Machine-learning estimates, not calculations

compound, case, theory, migration barrier [eV]
4H-SiC, "sulfur–vacancy pair moving on the carbon sublattice, neutral", surrogate HSE06, 3.94
diamond-cubic Si, "cobalt–vacancy pair moving on the silicon sublattice, +2 charge state", ML-estimated r2SCAN, 1.41